Machine-learning estimates, not calculations

At the surrogate r²SCAN+rVV10 level, a perovskite GdScO$_3$(001)/orthorhombic CaH$_2$(011) junction shows an ideal work of separation of 1.77 J/m².

At the surrogate r²SCAN+rVV10 level, a bcc Nb(110)/wurtz-stannite Cu$_2$HgSiS$_4$(110) junction (remark: this method failed a lab check: work of separation) shows an ideal work of separation of 2.32 J/m².

At the surrogate r²SCAN+rVV10 level, a bcc Ta(110)/tetragonal MoSi$_2$(101) junction shows an ideal work of separation of 4.56 J/m².

According to surrogate r²SCAN+rVV10, a Ruddlesden-Popper Ba$_2$ZrS$_4$(001)/hexagonal ZnO(10-10) junction has an ideal work of separation of 1.46 J/m².

According to surrogate r²SCAN+rVV10, Im-3m Cr(110) on Pm-3m VTc(111) has an ideal work of separation of 4.33 J/m².

At the surrogate r²SCAN+rVV10 level, Im-3m W(111) on Fm-3m NaI(100) (remark: this method failed a lab check: work of separation) shows an ideal work of separation of 0.63 J/m².

According to surrogate r²SCAN+rVV10, P63/mmc Sr(0001) on Pmmn Ag3Sn(001) has an ideal work of separation of 1.61 J/m².

At the surrogate r²SCAN+rVV10 level, Fm-3m YSb(100) on Pm-3m ThRh3(110) shows an ideal work of separation of 2.93 J/m².

According to surrogate r²SCAN+rVV10, an orthorhombic Mg$_2$SiO$_4$(010)/tetragonal SrMoO$_4$(101) junction has an ideal work of separation of 1.11 J/m².

According to surrogate r²SCAN+rVV10, an α-Ge$_3$N$_4$(10-10)/cubic RbGeI$_3$(110) junction has an ideal work of separation of 1.05 J/m².

At the surrogate r²SCAN+rVV10 level, P-3m1 Co2AlSi2(0001) on F-43m BeS(111)B (remark: this method failed a lab check: work of separation) shows an ideal work of separation of 1.08 J/m².

At the surrogate r²SCAN+rVV10 level, R-3m CuFeO2(01-12) on R-3m CuRhO2(01-12) shows an ideal work of separation of 2.52 J/m².

At the surrogate r²SCAN+rVV10 level, a cubic CoSi(100)/tetragonal BiOI(001) junction (remark: this method failed a lab check: work of separation) shows an ideal work of separation of 0.45 J/m².

At the surrogate r²SCAN+rVV10 level, Fm-3m PtSn2(110) on Pnma Sb2S3(100) (remark: this method failed a lab check: work of separation) shows an ideal work of separation of 0.38 J/m².

According to surrogate r²SCAN+rVV10, a cubic SrMg(111)/cubic ScAl$_3$(111) junction has an ideal work of separation of 1.9 J/m².

According to surrogate r²SCAN+rVV10, Fd-3m Bi2Ir2O7(100) on Pna21 ZnSiN2(010) (remark: this method failed a lab check: work of separation) has an ideal work of separation of 2.07 J/m².

At the surrogate r²SCAN+rVV10 level, P-3m1 TiTe2(0001) on I-42d CuGaSe2(110) (remark: this method failed a lab check: work of separation) shows an ideal work of separation of 0.21 J/m².

According to surrogate r²SCAN+rVV10, a cubic SrTiO$_3$(110)/orthorhombic Sc$_2$Se$_3$(001) junction has an ideal work of separation of 1.33 J/m².

According to surrogate r²SCAN+rVV10, a cubic TiN(100)/β-Mg$_2$V$_2$O$_7$(010) junction (remark: this method failed a lab check: work of separation) has an ideal work of separation of 1.29 J/m².

According to surrogate r²SCAN+rVV10, a tetragonal TiAl$_3$(101)/orthorhombic YCuS$_2$(100) junction (remark: this method failed a lab check: work of separation) has an ideal work of separation of 1.39 J/m².

At the surrogate r²SCAN+rVV10 level, a monoclinic ZrTe$_3$(001)/tetragonal CuInSe$_2$(110) junction (remark: this method failed a lab check: work of separation) shows an ideal work of separation of 0.38 J/m².

According to surrogate r²SCAN+rVV10, a cubic Mo$_3$Ga(100)/α-Pa(101) junction has an ideal work of separation of 4.62 J/m².

According to surrogate r²SCAN+rVV10, a body-centered tetragonal In(110)/trigonal CaZn$_2$P$_2$(0001) junction (remark: this method failed a lab check: work of separation) has an ideal work of separation of 0.76 J/m².

At the surrogate r²SCAN+rVV10 level, a β′-NbRu(101)/hexagonal Nb$_2$AlC(10-10) junction shows an ideal work of separation of 3.71 J/m².

At the surrogate r²SCAN+rVV10 level, Au(001) on Ta2Si(101) (CuAl2 structure) (remark: this method has passed no lab check, and failed one on pairs that react) shows an ideal work of separation of 3.27 J/m².

According to surrogate r²SCAN+rVV10, a hexagonal MnSb(10-10)/tetragonal AlGaAs$_2$(100) [zincblende (110)] junction (remark: this method failed a lab check: work of separation) has an ideal work of separation of 1.46 J/m².

At the surrogate r²SCAN+rVV10 level, Pnma SrZnO2(001) on Fm-3m K2SnCl6(111) shows an ideal work of separation of 0.74 J/m².

At the surrogate r²SCAN+rVV10 level, Fm-3m TiC(100) on Pnma MoO3(100) (remark: this method failed a lab check: work of separation) shows an ideal work of separation of 0.68 J/m².

At the surrogate r²SCAN+rVV10 level, I4/m Ti4O5(100) on I4/mmm Ba2ZrO4(001) (remark: this method failed a lab check: work of separation) shows an ideal work of separation of 1.57 J/m².

According to surrogate r²SCAN+rVV10, P63/mmc MoS2(0001) on Fd-3m Si(110) has an ideal work of separation of 0.42 J/m².

At the surrogate r²SCAN+rVV10 level, a cubic FeRh(111)/trigonal Ti$_6$O(0001) junction shows an ideal work of separation of 4.33 J/m².

At the surrogate r²SCAN+rVV10 level, F-43m BeSe(111)A on Fm-3m Cs2SnCl6(111) shows an ideal work of separation of 0.42 J/m².